Machine-learning estimates, not calculations

GaSb, arsenic–aluminum complex (As_Ga–Al_Ga) | ML-HSE06 hybrid DFT | E_bind (positive if bound) for Al_Ga (q = 0) + As_Ga (q = +1) ⇌ (Al_Ga-As_Ga) (q = +1) 0.05 eV
beta-Ga2O3 in C2/m, interstitial Cu next to interstitial Ga | ML-estimated HSE06 hybrid DFT | E_bind (positive if bound) for Cu_i (q = -1) + Ga_i (q = +1) ⇌ (Cu_i-Ga_i) (q = 0) 1.17 eV
InGaZnO4 in P2/m, Al on Ga's site next to Al on In's site, an ordered alloy | ML-HSE06 hybrid DFT | E_bind (positive if bound) for Al_Ga (q = 0) + Al_In (q = +1) ⇌ (Al_Ga-Al_In) (q = +1) 0.02 eV
GaN, vacancy–lutetium complex (Vac_Ga–Lu_Ga) | ML-predicted HSE06 hybrid DFT | E_bind (positive if bound) for Lu_Ga (q = 0) + Vac_Ga (q = -3) ⇌ (Lu_Ga-Vac_Ga) (q = -3) 0.51 eV
alpha-quartz SiO2 in P3_221, No. 154, sodium–scandium complex (Na_i–Sc_Si) | estimated HSE06 hybrid DFT | E_bind (positive if bound) for EF at the VBM 0.29 eV
ZrHfO4 in Pc, No. 7, silicon–lutetium complex (Si_Hf–Lu_Zr), ordered arrangement of the alloy atoms | surrogate HSE06 hybrid DFT | E_bind (positive if bound) for neutral pair from neutral constituents 0.83 eV
ZnSe, silicon–aluminum complex (Si_Se–Al_Zn) | ML-predicted HSE06 hybrid DFT | E_bind (positive if bound) for Al_Zn (q = +1) + Si_Se (q = -2) ⇌ (Al_Zn-Si_Se) (q = -1) 1.22 eV
Si, iron–bismuth complex (Fe_i–Bi_Si) | surrogate HSE06 hybrid DFT | E_bind (positive if bound) for neutral pair from neutral constituents 0.09 eV
cuprite (Cu2O), hydrogen–potassium complex (H_i–K_Cu) | ML-predicted HSE06 hybrid DFT | E_bind (positive if bound) for neutral pair from neutral constituents 0.18 eV
β-Si3N4 in P6_3/m, No. 176, strontium–sulfur complex (Sr_Si–S_N) | ML-estimated HSE06 hybrid DFT | E_bind (positive if bound) for EF at the CBM -0.49 eV
monoclinic HfO2, chromium–carbon complex (Cr_i–C_O) | ML-predicted HSE06 hybrid DFT | E_bind (positive if bound) for neutral pair from neutral constituents 3.36 eV
cubic In2O3, germanium–copper complex (Ge_In–Cu_In) | ML-HSE06 hybrid DFT | E_bind (positive if bound) for Cu_In (q = 0) + Ge_In (q = +1) ⇌ (Cu_In-Ge_In) (q = +1) 0.23 eV
4H-SiC, platinum–chromium complex (Pt_C–Cr_C) | estimated HSE06 hybrid DFT | E_bind (positive if bound) for Cr_C (q = 0) + Pt_C (q = 0) ⇌ (Cr_C-Pt_C) (q = 0) 0.9 eV
ZnO, yttrium–antimony complex (Y_Zn–Sb_Zn) | surrogate HSE06 hybrid DFT | E_bind (positive if bound) for Sb_Zn (q = +2) + Y_Zn (q = +1) ⇌ (Sb_Zn-Y_Zn) (q = +3) -0.87 eV
CuAu-I ordered InGaAs2 in P-4m2, C on As's site next to Mn on In's site, an ordered alloy | ML-HSE06 hybrid DFT | E_bind (positive if bound) for C_As (q = -1) + Mn_In (q = -1) ⇌ (C_As-Mn_In) (q = -2) -0.47 eV
GaAs, nitrogen–germanium complex (N_As–Ge_Ga) | ML-predicted HSE06 hybrid DFT | E_bind (positive if bound) for Ge_Ga (q = +1) + N_As (q = 0) ⇌ (Ge_Ga-N_As) (q = +1) -0.2 eV
α-Al2O3 in R-3c, No. 167, copper–copper complex (Cu_i–Cu_Al) | ML-estimated HSE06 hybrid DFT | E_bind (positive if bound) for EF at midgap 1.62 eV
antiferrodistortive TiSrO3, yttrium–yttrium complex (Y_Sr–Y_Sr) | estimated HSE06 hybrid DFT | E_bind (positive if bound) for Fermi level at the host's own trapped hole's level -0.17 eV
alpha-quartz GeO2, chromium–calcium complex (Cr_i–Ca_Ge) | ML-predicted HSE06 hybrid DFT | E_bind (positive if bound) for Ca_Ge (q = -2) + Cr_i (q = +1) ⇌ (Ca_Ge-Cr_i) (q = -1) 2.44 eV
CdTe, phosphorus–arsenic complex (P_Te–As_Cd) | surrogate HSE06 hybrid DFT | E_bind (positive if bound) for As_Cd (q = +1) + P_Te (q = -1) ⇌ (As_Cd-P_Te) (q = 0) 0.68 eV
h-BN, nitrogen–molybdenum complex (N_B–Mo_B) | estimated HSE06 hybrid DFT | E_bind (positive if bound) for Mo_B (q = +1) + N_B (q = 0) ⇌ (Mo_B-N_B) (q = +1) 1.09 eV
rutile SnO2 in P4_2/mnm, No. 136, vacancy–lithium complex (Vac_O–Li_Sn) | ML-estimated HSE06 hybrid DFT | E_bind (positive if bound) for Li_Sn (q = -2) + Vac_O (q = +2) ⇌ (Li_Sn-Vac_O) (q = 0) 2.88 eV
sinoite (Si2N2O), iron–aluminum complex (Fe_Si–Al_Si) | surrogate HSE06 hybrid DFT | E_bind (positive if bound) for Al_Si (q = 0) + Fe_Si (q = +1) ⇌ (Al_Si-Fe_Si) (q = +1) 0.51 eV
ceria (CeO2) in Fm-3m, Si on Ce's site next to interstitial Co | ML-estimated HSE06 hybrid DFT | E_bind (positive if bound) for Si_Ce (q = +1) + Co_i (q = +3) ⇌ (Si_Ce-Co_i) (q = +4) 0.99 eV
rutile TiO2 in P42/mnm, Ca on Ti's site next to La on Ti's site | ML-predicted HSE06 hybrid DFT | E_bind (positive if bound) for neutral pair from neutral constituents 0.45 eV
rhombohedral perovskite AlLaO3, chlorine–silicon complex (Cl_i–Si_Al) | ML-estimated HSE06 hybrid DFT | E_bind (positive if bound) for Si_Al (q = +1) + Cl_i (q = +2) ⇌ (Si_Al-Cl_i) (q = +3) -0.13 eV
zircon-type ZrSiO4, sulfur–sulfur complex (S_O–S_O) | ML-HSE06 hybrid DFT | E_bind (positive if bound) for EF at the VBM -4.89 eV
2H-MoS2 in P6_3/mmc, No. 194, iron–carbon complex (Fe_Mo–C_Mo) | ML-HSE06 hybrid DFT | E_bind (positive if bound) for C_Mo (q = -1) + Fe_Mo (q = 0) ⇌ (C_Mo-Fe_Mo) (q = -1) 0.03 eV
diamond-cubic Ge in Fd-3m, Lu on Ge's site next to P on Ge's site | surrogate HSE06 hybrid DFT | E_bind (positive if bound) for EF at the VBM 0.83 eV